CaCd2Se3 (No. 71)
functional: ML-DFT (r2SCAN)
ε_s: 29.0

AlSb/GaSb0.9375P0.0625 interface, coherently strained to (001)-oriented GaSb
functional: ML-HSE06 + SOC
remark: this method failed a lab check
E_c(GaP0.0625Sb0.9375) - E_c(AlSb): -0.50 eV

a-Se-Ge-Sb (37 at.% Ge and 12 at.% Sb, balance Se)
functional: ML-r2SCAN+D3
remark: a learned potential made the glass
ΔE_form: -0.12 eV/atom

Ga4SnSiS6 (Cm)
functional: ML-r2SCAN+rVV10
effective mass of holes: 1.11 m_e

TaNbBr2Cl4O2 (C2/m)
functional: ML-HSE06+D3
predicted E_gap: 2.95 eV

Bi2Ti2O5Te2 (I4/mmm)
functional: ML-hybrid DFT (HSE06)
predicted E_gap: 0.22 eV

amorphous Fe-B-Al alloy (22 at.% B and 14 at.% Al, balance Fe)
functional: ML-DFT (r2SCAN)
remark: a learned potential made the glass
per-atom formation energy: -0.04 eV/atom

Ta8TiBiBO7 (No. 163)
functional: ML-DFT (r2SCAN)
Drude plasma frequency: 2.48 eV

CaGd2Lu2MgS8 (No. 62), neutral lutetium vacancy, Lu-rich
functional: ML-DFT (r2SCAN)
ΔE_f: 8.94 eV

amorphous Fe-B-Ni alloy (28 at.% B and 25 at.% Ni, balance Fe)
functional: ML-DFT (r2SCAN)
remark: a learned potential made the glass; the modulus is about 15% above a fully relaxed glass's
E-modulus: 178 GPa

a-SnMgYON (30.8 at.% Sn, 5.9 at.% Mg, 2.8 at.% Y, 38.1 at.% O and 22.4 at.% N)
functional: an ML model of a learned potential
mass per unit volume: 4.92 g cm⁻³

amorphous Zr-Al-Cu-Ta alloy (22 at.% Al, 12 at.% Cu and 12 at.% Ta, balance Zr)
functional: ML-DFT (r2SCAN)
remark: a learned potential made the glass; the modulus is about 15% above a fully relaxed glass's
E-modulus: 93 GPa

K6La2Gd2AsCl5O9 (R3m)
functional: ML-hybrid DFT (HSE06)
predicted E_gap: 4.62 eV

ZnMo2O7 (No. 4), nitrogen dopant on an oxygen site
functional: ML-hybrid DFT (HSE06)
remark: further charges may be stable
(0/+) donor level above the valence band: 1.28 eV

K2CoF6 (No. 167), fluorine vacancy, growth conditions most conducive to defect formation
functional: ML-r2SCAN with HSE06 band edges
remark: further charges may be stable
formation energy (E_F = E_g/2): 0.33 eV

Mg2CdZn2Te5 (I-4m2), Pt on Cd's site, in the growth that favours it most
functional: ML-r2SCAN+rVV10 with HSE06 band edges
remark: further charges may be stable
formation energy (E_F = E_g/2): 1.63 eV